These calculated values have been blurred a little, so none is exact.

For the migration energy barrier Em parallel to the (0 0 1) plane for diffusion of the Al_Si-V_Si complex in 4H-SiC (q=-1, unpaired electrons: 2), the approximate HSE06 hybrid DFT value is 5.6 eV.
Modelling a Zn₀.₃₇₅Cd₀.₃₇₅Mg₀.₂₅Se/Cd₀.₆₂₅Mg₀.₃₇₅S₀.₅Se₀.₅ heterostructure, pseudomorphic on InP(110) with approximate HSE06 + SOC, one finds that the ΔEv (Zn₀.₃₇₅Cd₀.₃₇₅Mg₀.₂₅Se relative to Cd₀.₆₂₅Mg₀.₃₇₅S₀.₅Se₀.₅) is 0.46 eV.
Property: pairing energy (neutral defects, positive means attraction); system: La_Al–Cl_O in alpha-Al₂O₃; approximate HSE06 hybrid DFT value: 0.29 eV.
At the approximate HSE06 hybrid DFT level, the (0/-1) thermodynamic transition level below the conduction band edge for Zr_Al–O_N in w-AlN is 0.7 eV.
Property: band offset shift (In₀.₂₅Ga₀.₇₅As − GaAs); system: scandium sitting on gallium or indium sites where the In₀.₂₅Ga₀.₇₅As layer meets the underlying GaAs(001) (1.56 x 10^14 cm^-2); approximate HSE06 hybrid DFT value: about 0.02 eV.
Density functional theory with approximate r2SCAN meta-GGA puts the lowest obtained energy ΔE_min at 3.57 Å defect spacing and charge 0, measured from the closest-pair configuration for Sc_Hf–F_O in monoclinic HfO₂ at about 0.18 eV.
Based on approximate HSE06 hybrid DFT, the pairing energy (Bi_Si[+1] + S_Si[0] → (Bi_Si–S_Si)[+1], positive means attraction) for Bi on Si's site next to S on Si's site in diamond cubic Si (Fd-3m) is estimated at 1.75 eV.
Approximate r2SCAN meta-GGA segregation energy at the most favorable site for H in Ru at 850 K: -0.44 eV.
Approximate dielectric-dependent hybrid + SOC ΔEc (K₀.₅Ag₀.₅Ta₀.₂₅Nb₀.₇₅O₃ relative to K₀.₅Na₀.₅NbO₃) for K0.5Na0.5NbO3/K0.5Ag0.5Ta0.25Nb0.75O3 on K0.5Ag0.5Ta0.25Nb0.75O3(001) (remark: this method failed a lab check: barrier for electrons): 0.0 eV.
We report the approximate HSE06 + SOC ΔEv (Al₀.₅₆₂₅Ga₀.₄₃₇₅As₀.₄₃₇₅Sb₀.₅₆₂₅ relative to GaAs₀.₇₅Sb₀.₂₅) for an Al₀.₅₆₂₅Ga₀.₄₃₇₅As₀.₄₃₇₅Sb₀.₅₆₂₅/GaAs₁₋ₓSbₓ (x = 0.25) heterostructure, pseudomorphic on InP(001) as about -0.34 eV.
Q: What is the approximate r2SCAN meta-GGA maximum saddle-point energy of jumps in which the solute moves for C migration by the vacancy mechanism in Al2O3 (R-3c, corundum, on O's site, paired with a vacancy of O, charge -2) (remark: At the highest saddle the closed shell isn't the lowest electronic state)? A: 3.5 eV.
As for Hᵢ–C_O in monoclinic HfO₂, the metastable (+3/+2) thermodynamic transition level below the conduction band edge with approximate HSE06 hybrid DFT comes out at about 3.11 eV.
Going by approximate r2SCAN meta-GGA, the segregation energy from bulk Si for Se in place of Ge or Si at the interface of Si0.75Ge0.25 on Si(001) (1.69×10¹⁴ per cm²) (remark: the alloy is an ordered stand-in) should be about -0.1 eV.
The predicted ΔE_seg (bulk reference) for In for Si in the film (site 1, with 3 Ti and 2 Si as neighbours) at a contact of amorphous Ti0.50Si0.50 on Si, sample 19, using approximate r2SCAN (VASP, relaxed), is about -1.9 eV.
If approximate HSE06 hybrid DFT is used for S_O–C_O in quartz (SiO₂) (P3₂21), the resulting pairing energy (neutral defects, positive means attraction) is 0.78 eV.
According to approximate HSE06 hybrid DFT, the pairing energy (neutral defects, positive means attraction) for O_Se–Mo_W in 2H-WSe₂ equals about 0.00 eV.
